These calculated values have been blurred a little, so none is exact

Calculations on a N-for-O substitution neighboring a N-for-O substitution in α-Al$_{2}$O$_{3}$ with approximate hybrid DFT (HSE06) (remark: N_O–N_O(+4) may not be converged; the host may rearrange around N_O–N_O(+3); the host may rearrange around N_O–N_O(+4)) yield an E$_{CBM}$ - E(4+/3+) of 7.09 eV.

With approximate hybrid DFT (HSE06), we obtain for H in an interstitial position neighboring a F-for-O substitution in ferroelectric orthorhombic HfO$_{2}$ an association energy (neutral pair from neutral constituents, positive means attraction) of 2.97 eV.

Calculations on a missing O atom neighboring an Al-for-Zr substitution in baddeleyite (ZrO$_{2}$) with approximate hybrid DFT (HSE06) yield an association energy (Al$_{Zr}^{0}$ + v$_{O}^{2+}$ → (Al$_{Zr}$–v$_{O}$)$^{2+}$, positive means attraction) of 0.92 eV.

Calculations on a Si antisite on the C site neighboring a N-for-C substitution in 4H-SiC with approximate hybrid DFT (HSE06) (remark: at or just beyond a band edge in HSE06) yield an E(2+/+) - E$_{VBM}$ of -0.2 eV.

With approximate hybrid DFT (HSE06), we obtain for a P-for-Si substitution neighboring a F-for-O substitution in hafnon (HfSiO$_{4}$) an association energy (neutral pair from neutral constituents, positive means attraction) of 3.75 eV.

Calculations on Zr migration by the interstitial mechanism in GaAs (F-43m) (zinc-blende, charge +1, unpaired electrons: 3) with approximate DFT (r2SCAN) (remark: If the spin changes on the way, to 1 unpaired electrons, the barrier in r2SCAN could be as low as 1.26 eV) yield a 3D migration barrier of 1.66 eV.

Calculations on an Y-for-Al substitution neighboring a Ga-for-Al substitution in wurtzite AlN with approximate hybrid DFT (HSE06) yield an association energy (neutral pair from neutral constituents, positive means attraction) of 0.18 eV.

With approximate hybrid DFT (HSE06), we obtain for a Li-for-Zn substitution in InGaZnO$_{4}$ (P2/m) (ordered arrangement of the alloy atoms) an E(+/0) - E$_{VBM}$ of 0.03 eV.